Approximate values from a learned model (not first-principles results)

Within ML-r2SCAN+rVV10, glassy As31Ge30Se32Te7 (remark: a learned potential made the glass) is found to have a formation energy of -0.03 eV per atom.